Approximate values from a learned model for possibly hypothetical materials:

Compound; Symmetry; System; Method; Remark; Result
AgSrAs; P4/mmm; -; ML-r²SCAN+rVV10; -; plasma frequency 0.97 eV
(010)-oriented SnLaSi surface; Cmcm; -; ML-r2SCAN; -; work function 4.30 eV
WSnIn2Sc2O11; Pm; -; ML-r2SCAN; -; hole mass 3.4 m_e
Si7SnGe4Te16Se4S4; P-1; -; ML-r²SCAN+rVV10; -; hole mass 1.48 m_e
β-AlGaO3/β-Al1.5In0.5O3 on β-Al0.25In0.25Ga1.5O3(−201); -; -; an ML model of a dielectric-dependent hybrid + spin-orbit coupling; this method failed a lab check; hole barrier from the first layer into the second -0.05 eV
MoAl5 in contact with cadmium telluride (001); -; -; ML-r²SCAN with HSE06 band edges; this method failed a lab check; electron barrier 0.19 eV
amorphous Ga9Ge10Sb13Se68; -; -; ML-r²SCAN+D3; a learned potential made the glass; estimated gap without tail states 1.53 eV
rhombohedral barium hexafluorogermanate (11-20) grown on trigonal tantalum hemicarbide (0001), fit 3; -; -; ML-r²SCAN+rVV10; this method failed a lab check; work of separation 1.49 J/m²
(011)-oriented CuCrBaS3 surface; Cmcm; -; ML-r2SCAN; -; surface energy 0.56 J/m2
Cr6CaGe6; P6/mmm; -; ML-r2SCAN; -; bulk modulus 98 GPa
Sc5GeBi2; P2/m; -; ML-r2SCAN; -; estimated band gap 0.00 eV
amorphous Ti0.91Zr0.09OxNy (N/(N+O) = 0.17); -; -; ML-r²SCAN+rVV10; a learned potential made the glass; density 4.22 g/cm³
amorphous La83O17 at 2.261 g/cm³; -; -; ML-r2SCAN; a learned potential made the glass; static dielectric constant 18.2
HgZnV3CeTeO14; P21/c; -; ML-PBEsol+U; without LO-TO splitting; top optical phonon 957 cm-1
InP (indium monophosphide); P63mc; Si_P; an ML model of the study of a defect (r²SCAN, against HSE06's band edges); further charges may be stable; defect's formation energy in mid-gap, under the growth that favours it 0.95 eV
(110)-oriented Sn2Ga2S7 surface; Cmc21; -; ML-r2SCAN; -; surface energy 0.23 J/m2